Machine-learning estimates for known or invented materials.

With ML-r²SCAN, we obtain for KMg3H8 [Cmcm] an E_coh of 2.20 eV per atom. With ML-r²SCAN, we obtain for Y5ZrAl4 [P4/mmm] a mean ε2 over 800–2500 nm (interband only, no Drude term) of 28.7. With ML-r²SCAN, we obtain for Ti3WZn2 [P4/mmm] an optical dielectric constant (imaginary part, 633 nm) of 24.0. With ML-r2SCAN+rVV10, we obtain for KPb2Cl5 [No. 14] an energy separation between the two highest valence bands of 0.001 eV.